CuNaNpSe3 [P21/m, #11] was studied in ML-r²SCAN, where its effective hole mass equals 2.11 m₀.
Within ML-r²SCAN+rVV10, non-crystalline Y22.2Ge14.8O63 (remark: a learned potential made the glass) is found to have a per-atom formation energy of -3.01 eV/atom.
CaHAsO4·2H2O [Cc, #9] was studied in ML-r²SCAN+rVV10, where its effective hole mass equals 14.8 m₀.
Within ML-r²SCAN+rVV10, BaClGdS2 [P21/m, #11] is found to have an electron effective mass m* of 0.79 m₀.
Within ML-r²SCAN+rVV10, an Ima2 Sr2In2O5(100)/Fd-3m Ge(100) junction, coincidence cell 2 (remark: this method failed a lab check) is found to have a W_sep of 2.38 J/m^2.
Re2P on an InGaP2(001) substrate was studied in ML-r²SCAN, where its interfacial energy equals 1.27 J/m^2.
A vanadium-for-indium substitution in InLaO3 [Pnma, #62] was studied in ML-r²SCAN with HSE06 band edges (remark: further charges may be stable), where its charge-state transition level (-/0) referenced to the VBM equals 3.90 eV.
Within ML-r²SCAN+rVV10, the TiN(100)–1L ZrS3 interface is found to have a work of adhesion W_adh for rigid separation of 1.31 J/m^2.
the Pt(111)–1L arsenene interface was studied in ML-r²SCAN+rVV10 with HSE06 band edges (remark: this method failed a lab check), where its Schottky barrier Φn equals 0.91 eV.
The indium–zinc anti-site defect pair in InSr2Zn2 [C2/c, #15] (charge: 0) was studied in ML-r²SCAN, where its total energy change on exchanging the positions of two nearby atoms equals 0.23 eV.
non-crystalline Sn23.3Ga8.7Ge2.8O65.2 was studied in ML-r²SCAN+rVV10 (remark: a learned potential made the glass), where its Young's modulus equals 126 GPa.
Within ML-r²SCAN+rVV10 with HSE06 band edges, monolayer WSe2 on Cu(110) (remark: this method failed a lab check) is found to have a Schottky barrier Φn of 0.63 eV.
Ru on a β-Ga2O3(100) substrate was studied in ML-r²SCAN, where its interfacial energy equals 3.07 J/m^2.
Within ML-r²SCAN+rVV10, the Ru(11-20)–1L PtSe2 interface is found to have a work of adhesion W_adh for rigid separation of 3.88 J/m^2.
P4V3 [C2/m, #12] was studied in ML-r²SCAN, where its ρ(300 K) equals 62 μΩ-cm.
Within ML-HSE06 + spin-orbit coupling, Si0.90625Zn0.09375/Si0.71875Ge0.28125 on Si0.5Ge0.5(001) (remark: this method failed a lab check) is found to have a conduction-band offset (Si0.71875Ge0.28125 minus Si0.90625Zn0.09375) of 0.17 eV.
Within ML-r²SCAN+rVV10, non-crystalline Hf14.4Si13.6Al8.4La3.6O32.4N27.6 (remark: a learned potential made the glass) is found to have a Young's modulus of 146 GPa.
Ca2Ga2I11Tl(100) surface [Immm, #71] was studied in ML-r²SCAN+rVV10, where its E_surf equals 0.15 J/m^2.
Within ML-r²SCAN, the NiRe/a-ZrO2 interface (remark: a learned potential made the glass; this method failed a lab check) is found to have an eWF of 4.32 eV.
Within ML-HSE06 + spin-orbit coupling, the In0.3125Al0.6875As0.25P0.75/GaAs1−xSbx (x = 0.8125) heterojunction, pseudomorphic on GaAs(001) (remark: this method failed a lab check) is found to have a conduction-band offset (GaAs0.1875Sb0.8125 minus In0.3125Al0.6875As0.25P0.75) of 0.12 eV.
Within ML-r²SCAN, Be on CdSe(0001) is found to have an interfacial energy of 1.25 J/m^2.
Within ML-r²SCAN with HSE06 band edges, a germanium-for-tin substitution (Ge(Sn)) in O20Sn7Ti3 [Cmmm, #65] (remark: further charges may be stable) is found to have a charge-state transition level (-/0) referenced to the VBM of 3.58 eV.
TiAl3 on a BeTe(110) substrate was studied in ML-r²SCAN, where its interfacial energy equals 1.10 J/m^2.
Within ML-r²SCAN+rVV10 with HSE06 band edges, R-3m As(0001) on R-3m LaSb5O12(10-11) (remark: this method failed a lab check) is found to have a Schottky barrier Φn of 1.69 eV.
CrO5Sr2 [P-3m1, #164] was studied in ML-r²SCAN, where its ε_elec from r2SCAN equals 3.81.
A samarium-for-cadmium substitution (Sm(Cd)) in Cd4Te5Zn [R3m, #160] was studied in ML-HSE06 (remark: further charges may be stable; 4f levels left out), where its charge-state transition level (0/+) referenced to the VBM equals 1.59 eV.
Pb6GeO8 [F-43m] was studied in ML-r²SCAN+rVV10, where its estimated band gap Eg equals 2.55 eV.
Al12Cr3FeGe12 [Fmm2, #42] was studied in ML-r²SCAN, where its ΔEf equals 0.00 eV/atom.
Within ML-r²SCAN+rVV10 with HSE06 band edges, P63mc CdBr2(0001) [4H polytype]/P-4m2 InGaAs2(001) [zincblende (100)] is found to have a valence-band offset (CdBr2 minus InGaAs2) of -3.53 eV.
Ni2Ru2Sr [I4/mmm, #139] was studied in ML-r²SCAN, where its ρ(300 K) equals 31.3 μΩ-cm.
Within ML-r²SCAN, a stack with U oxide between amorphous SiO2 and amorphous HfO2 at a coverage of 10.9×10¹⁴ cations/cm² (remark: a learned potential made the glass; this method failed a lab check; the HfO2 is largely crystalline) is found to have a gate threshold voltage shift of -0.257 V.
Within ML-r²SCAN+rVV10, CdClHgP [Pna21, #33] is found to have an effective hole mass of 0.98 m₀.